These calculated values have been blurred a little, so none is exact

Crystal	Symmetry	Case	Functional	Binding energy (positive if they attract) (N_O(+2) + Ta_Hf(+1) → N_O–Ta_Hf(+3)) [eV]
HfO2	Pca21	N on O's site next to Ta on Hf's site	approximate DFT-HSE06	-0.44